Surrogate-model predictions

ML-predicted r²SCAN+rVV10 run on I4̄2m Cu₂HgSiTe₄(001) grown on I4̄2m Cu₂CdGeTe₄(001) finished: work of interfacial separation = 0.6 J/m^2
ML-predicted r²SCAN+rVV10 run on Pm3̄n V₃Si(110) grown on Pnma GdScO₃(100) (remark: this method failed a lab check: work of separation) finished: work of interfacial separation = 2.6 J/m^2
ML-predicted r²SCAN+rVV10 run on I4/mcm CuAl₂(211) grown on P3̄m1 Ag₂F(011̄1) finished: work of interfacial separation = 2.2 J/m^2
ML-predicted r²SCAN+rVV10 run on Ba(110) deposited on GaN(101̄0) (remark: this method failed its lab check) finished: work of separation (WoS) = 1.7 J/m^2
ML-predicted r²SCAN+rVV10 run on Pmc21 ScAlN2(010) [wurtzite (10-10)] on F-43m TiNiSn(110) finished: work of interfacial separation = 2.2 J/m^2
ML-predicted r²SCAN+rVV10 run on Pnma PtSi(100) grown on P6₃/mmc Re(101̄1) finished: work of interfacial separation = 4.1 J/m^2
ML-predicted r²SCAN+rVV10 run on P3̄m1 Sc₂C(0001) grown on R3̄m TlBiS₂(101̄4) (remark: this method failed a lab check: work of separation) finished: work of interfacial separation = 3 J/m^2
ML-predicted r²SCAN+rVV10 run on Pnma Nb₂C(100) grown on P4/mmm TlAlF₄(001) (remark: this method failed a lab check: work of separation) finished: work of interfacial separation = 1 J/m^2
ML-predicted r²SCAN+rVV10 run on Pm3̄m LaPd₃(110) grown on P31c Ge₃N₄(101̄0) (remark: this method failed a lab check: work of separation) finished: work of interfacial separation = 3.2 J/m^2
ML-predicted r²SCAN+rVV10 run on Fm3̄m Co(110) grown on Pnma LaYO₃(001) (remark: this method failed a lab check: work of separation) finished: work of interfacial separation = 2.1 J/m^2
ML-predicted r²SCAN+rVV10 run on Im3̄m Ta(100) grown on I4/mmm Dy₂O₂Te(103) (remark: this method failed a lab check: work of separation) finished: work of interfacial separation = 2.1 J/m^2
ML-predicted r²SCAN+rVV10 run on P4̄3m Cu₃TaSe₄(100) grown on Cmc2₁ Rb₂Se₃(010) finished: work of interfacial separation = 0.8 J/m^2
ML-predicted r²SCAN+rVV10 run on Im3̄m Cs(100) grown on Fm3̄m Co₂MnSn(110) finished: work of interfacial separation = 0.9 J/m^2
ML-predicted r²SCAN+rVV10 run on Mg(0001) deposited on Hf-terminated HfB₂(0001) (remark: this method has passed no lab check, and failed one on pairs that react) finished: work of separation (WoS) = 2.6 J/m^2
ML-predicted r²SCAN+rVV10 run on Cmcm TiSi2(001) on Pm-3m PrHg(100) finished: work of interfacial separation = 2.4 J/m^2
ML-predicted r²SCAN+rVV10 run on I4/mmm HfH2(101) on C2/m Y2Si2O7(110) (remark: this method failed a lab check: work of separation) finished: work of interfacial separation = 0.9 J/m^2
ML-predicted r²SCAN+rVV10 run on I4/mmm In(001) grown on Pm3̄m SrMg(100) finished: work of interfacial separation = 1.5 J/m^2
ML-predicted r²SCAN+rVV10 run on P6/mmm VB2(10-11) on Fd-3m C(110) (remark: this method failed a lab check: work of separation) finished: work of interfacial separation = 3.8 J/m^2
ML-predicted r²SCAN+rVV10 run on Pm3̄m TmTl(111) grown on P6₃/mmc MoSe₂(0001) (remark: this method failed a lab check: work of separation) finished: work of interfacial separation = 1.2 J/m^2
ML-predicted r²SCAN+rVV10 run on CoAl(110) deposited on MgB₂(101̄1) (remark: this method has passed no lab check, and failed one on pairs that react) finished: work of separation (WoS) = 3.3 J/m^2
ML-predicted r²SCAN+rVV10 run on P6̄m2 WC(101̄0) grown on Pm3̄m K₃OI(100) (remark: this method failed a lab check: work of separation) finished: work of interfacial separation = 0.9 J/m^2
ML-predicted r²SCAN+rVV10 run on I-42m Cu2CdSiTe4(001) on Pm-3m RbMnF3(100) finished: work of interfacial separation = 0.5 J/m^2
ML-predicted r²SCAN+rVV10 run on C2/c CaGa₄O₇(100) grown on P3̄m1 La₂O₂S(0001) finished: work of interfacial separation = 1.7 J/m^2
ML-predicted r²SCAN+rVV10 run on Pnma Ni₂Ge(001) grown on I4₁/amd YSi₂(101) finished: work of interfacial separation = 3.4 J/m^2